Machine-learning estimates, not calculations

Crystal, Space group, Case, Functional, Migration barrier [eV]
zincblende InP, -, "Crᵢ migration, charge state +2", estimated DFT-r2SCAN, 0.96
SiC, F-43m, "Cr migration by the interstitial mechanism, 3C, charge +3", estimated DFT-r2SCAN, 2.88
CaF2, Fm-3m, "Si migration by the interstitial mechanism, fluorite-type, charge 0", ML-DFT-r2SCAN, 0.89
MgO, Fm-3m, "Ge migration by the vacancy mechanism, rock-salt, on Mg's site, paired with a vacancy of Mg, charge 0", ML-predicted DFT-r2SCAN, 2.59
bixbyite In₂O₃, -, "vacancy-mediated P diffusion on the In sublattice, charge state -3", ML-predicted DFT-HSE06, 2.46
SnO2, P42/mnm, "Cd migration by the vacancy mechanism, rutile, on Sn's site, paired with a vacancy of Sn, charge -6", estimated DFT-HSE06, 2.18
hexagonal BN, -, "Crᵢ migration, charge state +1", ML-estimated DFT-r2SCAN, 0.38
diamond-cubic C, -, "vacancy-mediated S diffusion on the C sublattice, charge state -1", surrogate DFT-r2SCAN, 7.25
rhombohedral AlLaO₃, -, "Asᵢ migration, charge state +1", ML-DFT-r2SCAN, 1.49
β-Ga₂O₃, -, "vacancy-mediated P diffusion on the O sublattice, charge state -1", ML-DFT-HSE06, 3.94
hexagonal La₂O₃, -, "vacancy-mediated Te diffusion on the O sublattice, charge state +2", estimated DFT-r2SCAN, 2.27
C54 Si₂Ti, -, vacancy-mediated F diffusion on the Ti sublattice, ML-DFT-r2SCAN, 4.03
fcc Au, -, vacancy-mediated Ag diffusion on the Au sublattice, estimated DFT-r2SCAN, 0.85
zircon-type O₄SiZr, -, "Biᵢ migration, charge state +3", surrogate DFT-r2SCAN, 1.21
diamond-cubic Si, -, "vacancy-mediated Pt diffusion on the Si sublattice, charge state -2", ML-estimated DFT-HSE06, 1.64
orthorhombic F₃Y, -, "Pdᵢ migration, charge state +2", ML-DFT-r2SCAN, 1.79
Rh, Fm-3m, "He migration by the interstitial mechanism, fcc", ML-DFT-r2SCAN, 0.32
WSe2, P63/mmc, "Si migration by the interstitial mechanism, bulk 2H, charge 0", ML-predicted DFT-r2SCAN, 1.03
Cu2O, Pn-3m, "Mn migration by the interstitial mechanism, cuprite, charge 0", ML-DFT-HSE06, 0.3
ZnSe, F-43m, "Cr migration by the interstitial mechanism, zinc-blende, charge +1", ML-estimated DFT-r2SCAN, 0.5
GaAs, F-43m, "Na migration by the vacancy mechanism, zinc-blende, on Ga's site, paired with a vacancy of Ga, charge -5", ML-DFT-r2SCAN, 2.1
α-quartz GeO₂, -, "Hᵢ migration, charge state -1", ML-DFT-r2SCAN, 0.56
rocksalt NTi, -, vacancy-mediated I diffusion on the Ti sublattice, estimated DFT-r2SCAN, 4.18
rutile O₂Ti, -, "vacancy-mediated Ga diffusion on the O sublattice, charge state -1", ML-predicted DFT-r2SCAN, 2.33
LiTaO3, R3c, "Au migration by the interstitial mechanism, rhombohedral, charge +3", ML-DFT-r2SCAN, 2.04
θ-Al₂O₃, -, "vacancy-mediated Cu diffusion on the Al sublattice, charge state -5", ML-predicted DFT-HSE06, 2.19
rocksalt NZr, -, vacancy-mediated Fe diffusion on the N sublattice, ML-predicted DFT-r2SCAN, 4
TaC, Fm-3m, "Pt migration by the vacancy mechanism, rock-salt, on Ta's site, paired with a vacancy of Ta", ML-estimated DFT-r2SCAN, 4.55
ordered zincblende GeSi, -, "interstitial vanadium diffusion, charge state 0", ML-predicted DFT-HSE06, 1.36
BAs, F-43m, "Be migration by the interstitial mechanism, zinc-blende, charge +2", ML-estimated DFT-r2SCAN, 1.05
β-N₄Si₃, -, "Sbᵢ migration, charge state +1", estimated DFT-r2SCAN, 0.09
rhombohedral FOY, -, "Tiᵢ migration, charge state 0", surrogate DFT-r2SCAN, 1.51